PaHTe2 (R3m) | ML-r²SCAN+rVV10 | hole effective mass 1.08 m_e
V3Sc2CeCaO9 (P2) | ML-r²SCAN+U | hole effective mass 16.1 m_e
C14H10BeN12S2 (P-1) | ML-r²SCAN+rVV10 | hole effective mass 9.8 m_e
Zn(HSO4)2 (zinc hydrogen sulfate) (P2_1/c) | ML-r2SCAN | hole effective mass 5.4 m_e
Ag4(SeO4)Te (P213) | ML-r2SCAN | hole effective mass 5.7 m_e
Tl2AgPaS4 (thallium silver protactinium sulfide) (I-4) | ML-r²SCAN+rVV10 | hole effective mass 1.22 m_e
RbCrSnCl6 (rubidium chromium tin chloride) (P312) | ML-r²SCAN+rVV10 | hole effective mass 14.2 m_e
La2Se2S (Ibam) | ML-r²SCAN+rVV10 | hole effective mass 0.71 m_e
SnGa2InThCl13 (Pna2_1) | ML-r²SCAN+rVV10 | hole effective mass 5.3 m_e
Sc3RhO6 (scandium rhodium oxide) (Ia-3) | ML-r²SCAN+rVV10 | hole effective mass 4.1 m_e
KMgBeP3 (potassium magnesium beryllium phosphide) (P2_1/m) | ML-r²SCAN+rVV10 | hole effective mass 0.69 m_e
CsCuGaF6 (cesium copper gallium fluoride) (C2) | ML-r2SCAN | hole effective mass 38 m_e
AgSb3S5 (C2/m) | ML-r2SCAN | hole effective mass 0.57 m_e
Ra2PbThO6 (R-3) | ML-r2SCAN | hole effective mass 1.58 m_e
elpasolite EuKCs2Cl6 | ML-r²SCAN+rVV10 | hole effective mass 4.6 m_e
Mg2BeO3 (Cc) | ML-HSE06 with spin-orbit coupling where it matters, averaged at 300 K, over all directions | direction-averaged hole mass from HSE06 2.57 m_e